Values estimated by a neural network for materials that may not exist:

CsTlRuO₄ in P1̄, #2 by ML-HSE06 => predicted lowest direct bandgap 2.38 eV
BaPbTi₂O₆ in Amm2, #38 by ML-r2SCAN => predicted lowest direct bandgap 2.71 eV
NaPaGeO5 in C2/c by ML-HSE06 => predicted lowest direct bandgap 5.30 eV
Tl3B3S3Br10 in P-1 by ML-r2SCAN => predicted lowest direct bandgap 2.80 eV
Ca₄OF₆ in P4̄c2, #116 by ML-r2SCAN => predicted lowest direct bandgap 5.36 eV
MgAl₃SN₃ in Pmc2₁, #26 by ML-r2SCAN => predicted lowest direct bandgap 4.31 eV
TlTa3O6(PtO3)2 in P63 by ML-HSE06 => predicted lowest direct bandgap 3.40 eV
Zn₂Ni(BH₄)₂H₆ in P3̄, #147 by ML-HSE06 => predicted lowest direct bandgap 4.77 eV
RbCeH₂Br₈ in P1̄, #2 by ML-r2SCAN+rVV10 => predicted lowest direct bandgap 1.07 eV
Cu₂H₁₆I₄N₅F₃ in P2₁/m, #11 by ML-r2SCAN+U+rVV10 => predicted lowest direct bandgap 1.74 eV
C₄H₄TlN₃O₂ in Pca2₁, #29 by ML-HSE06 => predicted lowest direct bandgap 4.07 eV
C₁₂H₉ClFSeO₃ in P1̄, #2 by ML-HSE06 => predicted lowest direct bandgap 3.43 eV
Li₃NbO₄ in C2/c, #15 by ML-r2SCAN => predicted lowest direct bandgap 4.63 eV
C₁₄H₆CuN₇ in C222₁, #20 by ML-r2SCAN+rVV10 => predicted lowest direct bandgap 2.08 eV
CdSb₃BO₇ in P2₁/c, #14 by ML-HSE06 => predicted lowest direct bandgap 3.99 eV
NaInSe₂ in I4/mcm, #140 by ML-r2SCAN+rVV10 => predicted lowest direct bandgap 1.80 eV
Sr2PdPuO6 in Fm-3m by ML-r2SCAN => predicted lowest direct bandgap 0.58 eV
CaZnPdF6 in C2/c by ML-HSE06 => predicted lowest direct bandgap 3.97 eV
LiW2O5 in Cmc21 by ML-HSE06 => predicted lowest direct bandgap 0.82 eV
DyTa₈In₃Co₄O₃₂ in P3, #143 by ML-r2SCAN+U (remark: 4f levels left out) => predicted lowest direct bandgap 2.57 eV
RhSiAsP in P2₁, #4 by ML-r2SCAN => predicted lowest direct bandgap 0.76 eV
AgZn₂GaSe₄ in I4̄2m, #121 by ML-GW (G0W0@r2SCAN) => predicted lowest direct bandgap 1.97 eV
Bi₃SbTe₃ in P2₁/m, #11 by ML-r2SCAN+D4 => predicted lowest direct bandgap 0.28 eV
BeGaPSe in Cmc2₁, #36 by ML-r2SCAN+rVV10 => predicted lowest direct bandgap 2.29 eV